Surrogate-model predictions

Task: estimate the estimated HSE06 result for the 1NN complex of Ag substituting for C with Pd occupying one C site in 4H-SiC.
Answer: pair binding energy at total charge -3 0.67 eV

Q: What does ML-estimated HSE06 give for the nearest-neighbour pair of one Mo atom in place of a host Sn atom and Ge on the Sn sublattice in tetragonal rutile SnO2?
A: The binding energy (positive if they attract) (Ge_Sn(0) + Mo_Sn(+1) → Ge_Sn–Mo_Sn(+1)) is 0.08 eV.